CaMg6ZnSbPd5 (P1), (010) surface / ML-r²SCAN / specific surface energy 0.89 J/m^2
NaNiSi$_2$O$_6$ (C2/c, no. 15), (11$\bar{1}$) face / ML-r²SCAN / specific surface energy 1.09 J/m^2
LaSiC6 (P-1), (001) surface / ML-r²SCAN / specific surface energy 0.19 J/m^2
Sc$_3$SiAl$_2$ (P$\bar{3}$m1, no. 164), (0001) face / ML-GGA-PBEsol / specific surface energy 1.38 J/m^2
Sc$_{33}$V$_5$Ge$_4$O$_{30}$ (I4mm, no. 107), (110) face / ML-r²SCAN / specific surface energy 1.29 J/m^2
Sr3Mg2Ga9 (Immm), (130) surface / ML-r²SCAN / specific surface energy 0.78 J/m^2
Sr$_3$C$_4$Ni (Immm, no. 71), (001) face / ML-r²SCAN / specific surface energy 0.56 J/m^2
trimanganese silicide (Pm$\bar{3}$n, no. 223), (100) face / ML-r²SCAN / specific surface energy 1.69 J/m^2
Li4SiAg2SnN2 (I-42d), (101) surface / ML-r²SCAN / specific surface energy 0.69 J/m^2
Zn$_2$Al$_2$S$_5$ (P2$_1$, no. 4), (100) face / ML-r2SCAN+rVV10 / specific surface energy 0.55 J/m^2
Er$_3$CuAl$_3$Si$_2$ (P$\bar{6}$2m, no. 189), (10$\bar{1}$0) face / ML-r²SCAN / specific surface energy 1.35 J/m^2
Ca$_4$PaRu (F$\bar{4}$3m, no. 216), (110) face / ML-r²SCAN / specific surface energy 0.67 J/m^2
Mg$_8$Ag$_2$B$_6$Rh$_4$W (P6$_3$/mmc, no. 194), (11$\bar{2}$8) face / ML-r²SCAN / specific surface energy 1.59 J/m^2
LaRhCd2 (Cmcm), (170) surface / ML-r²SCAN / specific surface energy 0.94 J/m^2
CuAuBi$_3$ (P2$_1$/m, no. 11), (10$\bar{2}$) face / ML-r2SCAN+rVV10 / specific surface energy 0.53 J/m^2
Si$_2$CrO$_2$ (I4/mmm, no. 139), (102) face / ML-r²SCAN / specific surface energy 0.57 J/m^2